Rough figures, taken from calculations and perturbed at random.

Next is chlorine replacing oxygen neighboring chlorine replacing oxygen in alpha-aluminium oxide (No. 167), where approximate PBE0 puts the binding energy (positive if they attract) (Cl_O(+1) + Cl_O(+1) → Cl_O–Cl_O(+2)) at about -0.1 eV.
As for scandium replacing silicon neighboring fluorine at an interstitial site in 4H-carborundum, the binding energy (positive if they attract) (Sc_Si(-1) + F_i(-1) → Sc_Si–F_i(-2)) with approximate r2SCAN comes out at 0.48 eV.
The entry for aluminum replacing silicon neighboring hydrogen at an interstitial site in zircon-type hafnium(IV) silicate records the approximate PBE0 binding energy (positive if they attract) (Al_Si(-1) + H_i(+1) → Al_Si–H_i(0)) as 1.54 eV.
The approximate HSE06 number for the binding energy (positive if they attract) (N_O(+5) + Sr_Zr(0) → N_O–Sr_Zr(+5)) of nitrogen replacing oxygen neighboring strontium replacing zirconium in m-zirconium oxide (remark: N_O–Sr_Zr(+5) may not be converged; the host may rearrange around Sr_Zr(0)) is about 0.73 eV.
The value we adopt for the approximate r2SCAN binding energy (positive if they attract) (Si_Al(+1) + v_O(+1) → Si_Al–v_O(+2)) of silicon replacing aluminum neighboring an oxygen monovacancy in rhombohedral lanthanum aluminum oxide is about 0.2 eV.
The binding energy (positive if they attract) (P_S(-1) + Ti_Mo(-2) → P_S–Ti_Mo(-3)) obtained with approximate r2SCAN for phosphorus replacing sulfur neighboring titanium replacing molybdenum in molybdenite (molybdenum(IV) sulfide) (No. 194) (remark: P_S–Ti_Mo(-3) may not be converged) is about -1.28 eV.
In the approximate PBE0 description of aluminum replacing gallium neighboring tin replacing gallium in monoclinic gallia, the binding energy (positive if they attract) (Al_Ga(0) + Sn_Ga(+1) → Al_Ga–Sn_Ga(+1)) is about 0.6 eV.
For the binding energy (positive if they attract) (F_O(+1) + S_O(+6) → F_O–S_O(+7)) for fluorine replacing oxygen neighboring sulfur replacing oxygen in monoclinic hafnium dioxide (No. 14) (remark: F_O–S_O(+7) is lower with its parts further apart; F_O–S_O(+7) may not be converged; the host may rearrange around S_O(+6); S_O(+6) may not be converged; a level of F_O–S_O may be missing), the approximate r2SCAN value is -0.61 eV.
